Crystal; Symmetry; Case; Theory; Remark; Result
KSnSe2F; P4/mbm; -; ML-r2SCAN+rVV10; -; m_e* 0.28 mₑ
NaBr (100)/PrAlO3 (11-20); -; -; ML-r2SCAN+rVV10 with HSE06 band edges; 4f levels left out; ΔE_v (NaBr relative to PrAlO3) 0.36 eV
Al0.5625Ga0.4375As0.1875Sb0.8125/Al0.25Ga0.75Sb heterojunction on a (001) GaSb substrate; -; -; ML-HSE06 with spin–orbit coupling; this method failed a lab check; ΔE_c (Al0.25Ga0.75Sb relative to Al0.5625Ga0.4375As0.1875Sb0.8125) -0.12 eV
amorphous gallium-germanium-selenium-sulfur (8 at.% Ga, 22 at.% Ge, 8 at.% Se and 62 at.% S); -; -; ML-r2SCAN+D3; a learned potential made the glass; formation energy per atom -0.28 eV atom⁻¹
SnGe3S8; Immm; S(i), growth conditions most conducive to defect formation; ML-r2SCAN with HSE06 band edges; further charges may be stable; defect formation enthalpy with the Fermi energy at midgap 1.19 eV
Fm-3m PrH2(111) on I4/mmm Sr4P2O(001); -; -; ML-r2SCAN+rVV10; this method failed a lab check; interfacial work of separation 0.64 J m⁻²
bilayer RhNiSe4; -; -; ML-r2SCAN+rVV10; this method failed a lab check; work of adhesion 0.672 J m⁻²
Ca2Pd2Ag; Immm; -; ML-DFT (r2SCAN); -; unscreened plasma frequency 4.79 eV
La7Yb2Ni2Ir; P-6m2; -; ML-DFT (r2SCAN); -; unscreened plasma frequency 1.74 eV
amorphous Al84B16 oxide; -; -; ML-r2SCAN with HSE06's shift; "a learned potential made the glass; this method failed a lab check"; estimated E_Tauc 5.85 eV
IrCuAl2; P4/mmm; -; ML-r2SCAN+rVV10; -; estimated E_gap 0.00 eV
Mg3Al2P4; C2/c; neutral Mg vacancy, Mg-rich; ML-r2SCAN+rVV10; -; defect formation enthalpy ΔH_f 3.46 eV